Neural-network predictions for known or invented materials (not first-principles results).

ML-r2SCAN predicts that (La,Sc)Ox-inserted amorphous SiO2/HfO2 (inserted cations: 75% La, 25% Sc) (remark: a learned potential made the glass; this method failed a lab check; the HfO2 is largely crystalline) has a Vth change of -0.540 V.

ML-r2SCAN gives a (103)-oriented NdCu2Al2 surface (No. 139) a work function Φ of 3.84 eV.

ML-r2SCAN predicts that a single Au ↔ Sn site swap in Pd6Au3Sn (No. 11) (charge: 0) has a total energy change on exchanging the positions of two nearby atoms of -0.03 eV.

ML-r2SCAN predicts that a (510)-oriented Ir2Zn3 surface (No. 12) has a work function Φ of 4.85 eV.

ML-r2SCAN0 predicts that Ba9Ca17MnO27 (No. 4) has an E_f of -2.96 eV atom⁻¹.

ML-r2SCAN+rVV10 gives amorphous Hf67La25Co8 oxide (remark: a learned potential made the glass) a material density of 8.35 g cm⁻³.

ML-r2SCAN with HSE06 band edges predicts that V_{O} in Ac2HfZnSnO8 (No. 161) (remark: further charges may be stable) has a trap level Et − Ev (+/0) of 2.93 eV.

ML-r2SCAN+rVV10 gives K2SnS2 (Immm) a rigidity modulus of 12.1 GPa.

ML-r2SCAN+U predicts that PbMoP2O8 (No. 1) has an E_f of -2.26 eV atom⁻¹.

ML-r2SCAN+rVV10 predicts that amorphous Ta0.84Ca0.16OxNy (N/(N+O) = 0.52) (remark: a learned potential made the glass) has an elastic modulus (E) of 128 GPa.

ML-r2SCAN predicts that NiGa35N36 (P3m1) has an E_f of -0.59 eV atom⁻¹.

ML-r2SCAN with HSE06 band edges gives YIn3 on Si(111), with segregated In (remark: this method failed a lab check) a ΦBn of 0.42 eV.

ML-r2SCAN and r2SCAN+rVV10 predicts that Cs5Ta2S4Cl9 (No. 71) has an optical permittivity ε_opt of 3.21.

ML-r2SCAN predicts that Ba5In6Ru4Pt5 (No. 7) has an estimated bandgap energy of 0.00 eV.

ML-r2SCAN+rVV10 gives NaAuBr4 (No. 14) an average electron effective mass of 1.37 m_e.

ML-r2SCAN+rVV10 gives K(110) on NbN(001) (rock salt structure) (remark: this method failed a lab check) a work of separation of 0.55 J/m².

ML-r2SCAN gives amorphous Si69Mg17La14 oxide (remark: a learned potential made the glass) a low-frequency dielectric constant of 7.38.

ML-r2SCAN+rVV10 gives NiAl (110) deposited on ZrSiO4 (101) (remark: this method failed a lab check) a work of separation of 1.28 J/m².

ML-r2SCAN with HSE06's shift gives amorphous Al0.52Zr0.25Hf0.23O1.74 (remark: a learned potential made the glass; this method failed a lab check) an estimated Tauc bandgap Eg of 5.50 eV.

ML-r2SCAN+rVV10 with HSE06 band edges predicts that Ti (0001) deposited on brookite-structured TiO2 (110) has a ΦBn of 0.24 eV.

ML-r2SCAN+rVV10 gives Sr3Sn2O7 (100)/Ca2PdO4 (110) (I4/mmm), coincidence cell 2 (remark: this method failed a lab check) a work of separation of 0.93 J/m².

ML-r2SCAN predicts that (Sc,Bi)Ox-inserted amorphous SiO2/HfO2 (inserted cations: 75% Sc, 25% Bi) (remark: a learned potential made the glass; this method failed a lab check; the HfO2 is largely crystalline) has a Vth change of -0.307 V.

ML-r2SCAN+rVV10 gives amorphous Si0.48Al0.2Ca0.16B0.16O1.66 (remark: a learned potential made the glass) a material density of 2.46 g cm⁻³.

ML-r2SCAN predicts that Ru3Zr in contact with a-HfSiO4 (remark: a learned potential made the glass; this method failed a lab check) has an EWF of 4.27 eV.